Task: estimate the ML-r2SCAN with HSE06 band edges result for the AuCu/4H-SiC(000-1) contact (remark: this method failed a lab check).
Answer: hole Schottky barrier 1.77 eV

Q: What does ML-DFT-r2SCAN give for Pt6V4Sr (space group I-42m)?
A: The 13 component of the elastic stiffness tensor in Voigt notation is 113 GPa.

Q: What does ML-DFT-r2SCAN give for Lu5Si3 (space group P6_3/mcm)?
A: The reflectivity for light of wavelength 633 nm is 49.6 %.

Task: estimate the ML-r2SCAN+U result for Mg7SMo16O32 (space group I-42m).
Answer: maximum on-site magnetic moment 1.69 μB